Within ML-r2SCAN meta-GGA, Ca2Pt4Zn5 (space group Fmmm, orthorhombic) is found to have a plasma frequency of 3.85 eV.